Surrogate-model predictions

We ran surrogate r2SCAN+rVV10 on a film of Cu6Sn5 (110) (C2/c) on TiSi2 (010) (Fddd) and found that its work of separation W_sep is 2.36 J m⁻².
When a film of TmIn3 (100) (Pm-3m) on PtSe2 (0001) (P-3m1) is calculated with surrogate r2SCAN+rVV10, the work of separation W_sep is 1.27 J m⁻².
When R-3m KHoS2(0001) on I4/mmm SnF4(001) is calculated with surrogate r2SCAN+rVV10, the work of separation W_sep is 0.3 J m⁻².
We ran surrogate r2SCAN+rVV10 on a film of Cu (111) (Fm-3m) on Li2Se (110) (Fm-3m) (remark: this method failed a lab check: work of separation) and found that its work of separation W_sep is 0.96 J m⁻².
When a film of CaI2 (0001) (P-3m1) on MgGeP2 (110) (I-42d) is calculated with surrogate r2SCAN+rVV10, the work of separation W_sep is 0.18 J m⁻².
We ran surrogate r2SCAN+rVV10 on a film of Ta2AlC (0001) (P6_3/mmc) on NdOBr (001) (P4/nmm) (remark: this method failed a lab check: work of separation) and found that its work of separation W_sep is 0.59 J m⁻².
We ran surrogate r2SCAN+rVV10 on I4/mcm Hf2Ge(101) on Cmcm InVO4(010) (remark: this method failed a lab check: work of separation) and found that its work of separation W_sep is 2.23 J m⁻².
When a film of HoRh (100) (Pm-3m) on ZrH2 (101) (I4/mmm) is calculated with surrogate r2SCAN+rVV10, the work of separation W_sep is 2.89 J m⁻².
When P63/mcm Zr5Al3C(10-11) on R-3m RbSmS2(10-14) is calculated with surrogate r2SCAN+rVV10 (remark: this method failed a lab check: work of separation), the work of separation W_sep is 1.59 J m⁻².
We ran surrogate r2SCAN+rVV10 on a Sc (0001) coating on Al-terminated Nb2AlC (0001) (remark: this method has passed no lab check, and failed one on pairs that react) and found that its work of separation W_sep is 3.32 J m⁻².
We ran surrogate r2SCAN+rVV10 on a film of ScPt (111) (Pm-3m) on Ge2As2Te5 (0001) (P-3m1) (remark: this method failed a lab check: work of separation) and found that its work of separation W_sep is 1.89 J m⁻².
We ran surrogate r2SCAN+rVV10 on a film of TaIr3 (111) (Pm-3m) on Si2N2O (100) (Cmc2_1) (remark: this method failed a lab check: work of separation) and found that its work of separation W_sep is 3.25 J m⁻².
We ran surrogate r2SCAN+rVV10 on a film of Pt2Si3 (0001) (P6_3/mmc) on ThOS (001) (P4/nmm) (remark: this method failed a lab check: work of separation) and found that its work of separation W_sep is 1.1 J m⁻².
When a film of MoS2 (0001) (P6_3/mmc) on Na3Sb (0001) (P6_3/mmc) is calculated with surrogate r2SCAN+rVV10, the work of separation W_sep is 0.48 J m⁻².
When a film of Co2MnGa (100) (Fm-3m) on SnF3 (100) (Fm-3m) is calculated with surrogate r2SCAN+rVV10 (remark: this method failed a lab check: work of separation), the work of separation W_sep is 1.3 J m⁻².
When a film of TaN (100) (Fm-3m) on AuBr (001) (P4_2/ncm) is calculated with surrogate r2SCAN+rVV10 (remark: this method failed a lab check: work of separation), the work of separation W_sep is 0.64 J m⁻².
When a film of CoGa3 (001) (P4_2/mnm) on ErNiSb (110) (F-43m) is calculated with surrogate r2SCAN+rVV10 (remark: this method failed a lab check: work of separation), the work of separation W_sep is 2.34 J m⁻².
When a film of V2O5 (001) (P2_1/m) on Ba2BiSbO6 (10-11) (R-3) is calculated with surrogate r2SCAN+rVV10, the work of separation W_sep is 0.57 J m⁻².
When a film of Hf5Si3 (0001) (P6_3/mcm) on Ho (0001) (P6_3/mmc) is calculated with surrogate r2SCAN+rVV10, the work of separation W_sep is 3.13 J m⁻².
When a film of CuS (0001) (P6_3/mmc) on Cu2HgSiS4 (010) (Pmn2_1) is calculated with surrogate r2SCAN+rVV10 (remark: this method failed a lab check: work of separation), the work of separation W_sep is 0.84 J m⁻².
We ran surrogate r2SCAN+rVV10 on a film of CaWO4 (112) (I4_1/a) on K2PtS2 (001) (Immm) and found that its work of separation W_sep is 0.36 J m⁻².
We ran surrogate r2SCAN+rVV10 on a film of Ti5Te4 (110) (I4/m) on Ta2N (10-10) (P-31m) and found that its work of separation W_sep is 2.26 J m⁻².
When a film of RuB2 (100) (Pmmn) on RbLuSe2 (10-11) (R-3m) is calculated with surrogate r2SCAN+rVV10 (remark: this method failed a lab check: work of separation), the work of separation W_sep is 0.72 J m⁻².
When a film of Mo3Si (110) (Pm-3n) on Si (110) (Fd-3m) is calculated with surrogate r2SCAN+rVV10 (remark: this method failed a lab check: work of separation), the work of separation W_sep is 3.99 J m⁻².